# Machine-learning estimates for known or invented materials (not simulated directly)

ML-r2SCAN+rVV10 with HSE06 band edges run on MgB2(0001) (P6/mmm)/BaAu2O4(100) (I41/a) (remark: this method failed a lab check) finished: φ_Bn = 1.3 eV
ML-r2SCAN+rVV10 with HSE06 band edges run on Cmcm TaB(111) on Amm2 La4O4Se3(110) (remark: this method failed a lab check) finished: φ_Bn = 0.6 eV
ML-r2SCAN+rVV10 with HSE06 band edges run on I4/mcm Co2B(110) on P-4m2 InGaSb2(001) [zincblende (100)] (remark: this method failed a lab check) finished: φ_Bn = 0.1 eV
ML-r2SCAN+rVV10 with HSE06 band edges run on Pd(110) (Fm-3m)/InN(10-10) (P63mc), coincidence cell 3 (remark: this method failed a lab check) finished: φ_Bn = -0.5 eV
ML-r2SCAN+rVV10 with HSE06 band edges run on Ag(111) (Fm-3m)/V2MoO8(010) (Cmm2) (remark: this method failed a lab check) finished: φ_Bn = 0.0 eV
ML-r2SCAN+rVV10 with HSE06 band edges run on Hf(10-10) (P63/mmc)/CaIn2P2(0001) (P63/mmc) (remark: this method failed a lab check) finished: φ_Bn = 1.0 eV
ML-r2SCAN+rVV10 with HSE06 band edges run on P63/mmc Ru2B3(10-12) on Fm-3m ScN(100), fit 2 (remark: this method failed a lab check) finished: φ_Bn = 0.0 eV
ML-r2SCAN+rVV10 with HSE06 band edges run on PtSi(101) (Pnma)/CdF2(110) (Fm-3m) (remark: this method failed a lab check) finished: φ_Bn = 0.8 eV
ML-r2SCAN+rVV10 with HSE06 band edges run on VTc(111) (Pm-3m)/C(111) (Fd-3m) (remark: this method failed a lab check) finished: φ_Bn = 4.1 eV
ML-r2SCAN+rVV10 with HSE06 band edges run on NiSi2(110) (Fm-3m)/CuBSe2(110) (I-42d) (remark: this method failed a lab check) finished: φ_Bn = 1.4 eV
ML-r2SCAN+rVV10 with HSE06 band edges run on P63/mmc Ti(10-10) on R-3m B6As(10-11) (remark: this method failed a lab check) finished: φ_Bn = 1.0 eV
ML-r2SCAN+rVV10 with HSE06 band edges run on Co2FeAl(111) (Fm-3m)/Mg2Si(111) (Fm-3m) (remark: this method failed a lab check) finished: φ_Bn = 0.0 eV